GaNi$_{2}$Sc$_{2}$ (Cmmm, No. 65) by ML-r2SCAN -> volume-normalised absorption cross-section of a small spherical particle in water over 400–700 nm 18 μm²/μm³
MoPd2Ga3 (Pmc21) by ML-r2SCAN -> volume-normalised absorption cross-section of a small spherical particle in water over 400–700 nm 13 μm²/μm³
Zn$_{5}$PTe$_{2}$Se$_{4}$ (Amm2, No. 38) by ML-r2SCAN -> volume-normalised absorption cross-section of a small spherical particle in water over 400–700 nm 5.2 μm²/μm³
La2Al3Ga (Cm) by ML-r2SCAN -> volume-normalised absorption cross-section of a small spherical particle in water over 400–700 nm 13 μm²/μm³
PtNi$_{4}$Pa (F$\bar{4}$3m, No. 216) by ML-r2SCAN -> volume-normalised absorption cross-section of a small spherical particle in water over 400–700 nm 12 μm²/μm³
Sn$_{3}$Cu$_{3}$In$_{10}$O$_{20}$ (P4/nmm, No. 129) by ML-r2SCAN -> volume-normalised absorption cross-section of a small spherical particle in water over 400–700 nm 3.8 μm²/μm³
Ca9La7Al2Zn (P2) by ML-r2SCAN -> volume-normalised absorption cross-section of a small spherical particle in water over 400–700 nm 30 μm²/μm³
Y$_{6}$ZrMnTe$_{7}$Pt$_{2}$S (P2$_{1}$/m, No. 11) by ML-r²SCAN+rVV10 -> volume-normalised absorption cross-section of a small spherical particle in water over 400–700 nm 10 μm²/μm³
Au$_{3}$Pb$_{6}$Ni$_{2}$Al$_{12}$Y$_{5}$ (Amm2, No. 38) by ML-r2SCAN -> volume-normalised absorption cross-section of a small spherical particle in water over 400–700 nm 12 μm²/μm³
Ca2ScSi4Ir2 (C2/m) by ML-r2SCAN -> volume-normalised absorption cross-section of a small spherical particle in water over 400–700 nm 16 μm²/μm³
GaIn$_{2}$La$_{21}$ (P312, No. 149) by ML-r2SCAN -> volume-normalised absorption cross-section of a small spherical particle in water over 400–700 nm 15 μm²/μm³
S2Rh4Si3 (Cmce) by ML-r2SCAN -> volume-normalised absorption cross-section of a small spherical particle in water over 400–700 nm 14 μm²/μm³
Ta7Co6 (R-3m) by ML-r2SCAN -> volume-normalised absorption cross-section of a small spherical particle in water over 400–700 nm 11 μm²/μm³
TiCu6Zn5 (Cmmm) by ML-r2SCAN -> volume-normalised absorption cross-section of a small spherical particle in water over 400–700 nm 12 μm²/μm³
Ca3Mg2Al7Cd12Cu14 (Pm) by ML-r2SCAN -> volume-normalised absorption cross-section of a small spherical particle in water over 400–700 nm 15 μm²/μm³
Sn$_{3}$Sc$_{2}$Y$_{3}$ (P6$_{3}$/mcm, No. 193) by ML-r2SCAN -> volume-normalised absorption cross-section of a small spherical particle in water over 400–700 nm 16 μm²/μm³